* a-Si0.68Ta0.32O2.16: ML-r2SCAN with HSE06's shift (remark: a learned potential made the glass; this method failed a lab check) predicted E_Tauc 5.3 eV
* a-As36S33Te31: ML-r2SCAN with HSE06's shift (remark: a learned potential made the glass; this method failed a lab check) predicted E_Tauc 1.0 eV